Estimated by a model fitted to DFT

When Fd-3m HfW2(100) on Pm-3m ScAl3(100) is calculated with surrogate r2SCAN+rVV10, the work per unit area to separate the interface into two free surfaces is 4.11 J/m2.
When the TiSi2(001) (Fddd)/TaIr3(111) (Pm-3m) interface is calculated with surrogate r2SCAN+rVV10, the work per unit area to separate the interface into two free surfaces is 5.13 J/m2.
When Fm-3m Co(111) on I41md NbAs(001) is calculated with surrogate r2SCAN+rVV10, the work per unit area to separate the interface into two free surfaces is 4.42 J/m2.
We ran surrogate r2SCAN+rVV10 on the YPt3(100) (Pm-3m)/CoPt(101) (P4/mmm) interface and found that its work per unit area to separate the interface into two free surfaces is 3.43 J/m2.
When Pnma ZrGe(001) on P63/mmc Nd(0001) is calculated with surrogate r2SCAN+rVV10, the work per unit area to separate the interface into two free surfaces is 2.27 J/m2.
When a Cu3Au(111) coating on orthorhombic perovskite-structured NaTaO3(010) is calculated with surrogate r2SCAN+rVV10 (remark: this method failed a lab check: a work of adhesion's change between two substrates), the reversible work per unit area to separate the interface into two free surfaces is 0.61 J/m2.
We ran surrogate r2SCAN+rVV10 on the V3Sb(110) (Pm-3n)/Mo5Ge3(110) (I4/mcm) interface and found that its work per unit area to separate the interface into two free surfaces is 5.34 J/m2.
When the HfZrO4(001) (P21) [ferroelectric hafnia (100)]/SiO2(001) (I-42d) interface is calculated with surrogate r2SCAN+rVV10, the work per unit area to separate the interface into two free surfaces is 3.07 J/m2.
We ran surrogate r2SCAN+rVV10 on P4/mmm MnPt(101) on I4/mmm ZrAl3(001) and found that its work per unit area to separate the interface into two free surfaces is 3.45 J/m2.
We ran surrogate r2SCAN+rVV10 on Fd-3m Gd2Ti2O7(110) on Pm-3m TlBr(110) and found that its work per unit area to separate the interface into two free surfaces is 0.52 J/m2.
We ran surrogate r2SCAN+rVV10 on the KCl(100) (Fm-3m)/InSb(100) (F-43m) interface and found that its work per unit area to separate the interface into two free surfaces is 0.3 J/m2.
When a CoAl(110) coating on sinoite-structured Si2N2O(010) is calculated with surrogate r2SCAN+rVV10 (remark: this method failed its lab check), the reversible work per unit area to separate the interface into two free surfaces is 2.14 J/m2.
When the Ru4Si3(001) (Pnma)/AlGaN2(100) (Pmc21) [wurtzite (11-20)] interface is calculated with surrogate r2SCAN+rVV10 (remark: this method failed a lab check: work of separation), the work per unit area to separate the interface into two free surfaces is 2.3 J/m2.
When the FePd(101) (P4/mmm)/Ca2Ge(100) (Pnma) interface is calculated with surrogate r2SCAN+rVV10 (remark: this method failed a lab check: work of separation), the work per unit area to separate the interface into two free surfaces is 1.87 J/m2.
When a CoAl(110) coating on scheelite-structured BaWO4(101) is calculated with surrogate r2SCAN+rVV10 (remark: this method failed a lab check: a work of adhesion's change between two substrates), the reversible work per unit area to separate the interface into two free surfaces is 0.46 J/m2.
We ran surrogate r2SCAN+rVV10 on the Pd5B2(100) (C2/c)/NiSi(001) (Pnma) interface and found that its work per unit area to separate the interface into two free surfaces is 3.71 J/m2.
When the LaCd(100) (Pm-3m)/MgGeP2(100) (I-42d) interface is calculated with surrogate r2SCAN+rVV10 (remark: this method failed a lab check: work of separation), the work per unit area to separate the interface into two free surfaces is 3.28 J/m2.
We ran surrogate r2SCAN+rVV10 on P4/mmm SrNb4O6(001) on P63/mmc Co(0001) and found that its work per unit area to separate the interface into two free surfaces is 1.63 J/m2.
We ran surrogate r2SCAN+rVV10 on the TiN(100) (Fm-3m)/W2B(101) (I4/mcm) interface and found that its work per unit area to separate the interface into two free surfaces is 2.61 J/m2.
When P4/mmm MnIr(112) on P-62m NaO(10-10) is calculated with surrogate r2SCAN+rVV10 (remark: this method failed a lab check: work of separation), the work per unit area to separate the interface into two free surfaces is 2.78 J/m2.
We ran surrogate r2SCAN+rVV10 on I41/a ZrGeO4(112) on C2/m Sc2Si2O7(110) and found that its work per unit area to separate the interface into two free surfaces is 1.5 J/m2.
We ran surrogate r2SCAN+rVV10 on the Ni(111) (Fm-3m)/RhSi(110) (P213) interface and found that its work per unit area to separate the interface into two free surfaces is 3.79 J/m2.
We ran surrogate r2SCAN+rVV10 on the NbRh3(110) (Pm-3m)/CaGeN2(110) (I-42d) interface (remark: this method failed a lab check: work of separation) and found that its work per unit area to separate the interface into two free surfaces is 3.03 J/m2.
When the Ta5N6(0001) (P63/mcm)/NdAlO3(0001) (R-3c) interface is calculated with surrogate r2SCAN+rVV10 (remark: this method failed a lab check: work of separation), the work per unit area to separate the interface into two free surfaces is 2.49 J/m2.